Estimated by a model fitted to DFT

[ML-HSE06] HfO2 (space group Pca21), La_Hf substitutional defect immediately neighbouring the Li_Hf substitutional defect (remark: shallow levels aren't counted): position of the 0/-1 level above the VBM = 1.13 eV